Estimates from a network trained on simulations for possibly hypothetical materials (not first-principles results).

ML-r²SCAN+rVV10 with HSE06 band edges predicts that ML PtS2 on a Mo(100) electrode (remark: this method failed a lab check) has a ΦBn of 1.73 eV.
ML-r²SCAN+rVV10 with HSE06 band edges predicts that ML TiS3 on an Ir(111) electrode (remark: this method failed a lab check) has a ΦBn of 0.16 eV.
ML-r²SCAN+rVV10 with HSE06 band edges gives ML SnS on a NbN(100) electrode (remark: this method failed a lab check) a ΦBn of 0.53 eV.
ML-r²SCAN+rVV10 with HSE06 band edges gives ML MoSSe (Se side down) on a ZrSiS electrode (remark: this method failed a lab check) a ΦBn of 1.25 eV.
ML-r²SCAN+rVV10 with HSE06 band edges gives ML WSi2N4 on a Cu3Au(111) electrode (remark: this method failed a lab check) a ΦBn of 1.38 eV.
ML-r²SCAN+rVV10 with HSE06 band edges predicts that monolayer PtTe2 on Rh(111) (remark: this method failed a lab check) has a ΦBn of 1.06 eV.
ML-r²SCAN+rVV10 with HSE06 band edges predicts that ML Sb2Te3 on a ZrSiTe electrode (remark: this method failed a lab check) has a ΦBn of 0.39 eV.
ML-r²SCAN+rVV10 with HSE06 band edges predicts that ML phosphorene on a NiTe2 electrode (remark: this method failed a lab check) has a ΦBn of 0.72 eV.
ML-r²SCAN+rVV10 with HSE06 band edges gives monolayer TiS3 on NbC(100) (remark: this method failed a lab check) a ΦBn of 0.11 eV.
ML-r²SCAN+rVV10 with HSE06 band edges predicts that ML GaTe on a Ta(111) electrode (remark: this method failed a lab check) has a ΦBn of 1.22 eV.
ML-r²SCAN+rVV10 with HSE06 band edges gives ML ZrSe2 on an IrTe2 electrode (remark: this method failed a lab check) a ΦBn of 0.26 eV.
ML-r²SCAN+rVV10 with HSE06 band edges predicts that ML SnSe on a Pb(100) electrode (remark: this method failed a lab check) has a ΦBn of 0.65 eV.
ML-r²SCAN+rVV10 with HSE06 band edges gives ML MoSSe (Se side down) on a Hf(0001) electrode (remark: this method failed a lab check) a ΦBn of 0.79 eV.
ML-r²SCAN+rVV10 with HSE06 band edges gives ML InSe on a TaN(110) electrode (remark: this method failed a lab check) a ΦBn of 0.99 eV.
ML-r²SCAN+rVV10 with HSE06 band edges gives ML GaTe on a Rh(110) electrode (remark: this method failed a lab check) a ΦBn of 0.86 eV.
ML-r²SCAN+rVV10 with HSE06 band edges gives ML WSSe (S side down) on a Mo(111) electrode (remark: this method failed a lab check) a ΦBn of 0.65 eV.
ML-r²SCAN+rVV10 with HSE06 band edges predicts that ML PtSe2 on an Os(10-10) electrode (remark: this method failed a lab check) has a ΦBn of 1.30 eV.
ML-r²SCAN+rVV10 with HSE06 band edges predicts that ML ZrS2 on a CoSi2(111) electrode (remark: this method failed a lab check) has a ΦBn of 0.40 eV.
ML-r²SCAN+rVV10 with HSE06 band edges gives ML PdSe2 on a NiSi2(111) electrode (remark: this method failed a lab check) a ΦBn of 0.98 eV.
ML-r²SCAN+rVV10 with HSE06 band edges predicts that ML GaSe on a TiS2 electrode (remark: this method failed a lab check) has a ΦBn of 2.39 eV.
ML-r²SCAN+rVV10 with HSE06 band edges gives monolayer MoSe2 on In(101) (remark: this method failed a lab check) a ΦBn of 0.41 eV.
ML-r²SCAN+rVV10 with HSE06 band edges gives monolayer SnS on Pb(110) (remark: this method failed a lab check) a ΦBn of 0.77 eV.
ML-r²SCAN+rVV10 with HSE06 band edges gives monolayer PdSe2 on Ni(111) (remark: this method failed a lab check) a ΦBn of 1.03 eV.
ML-r²SCAN+rVV10 with HSE06 band edges gives ML phosphorene on a PdTe2 electrode (remark: this method failed a lab check) a ΦBn of 0.79 eV.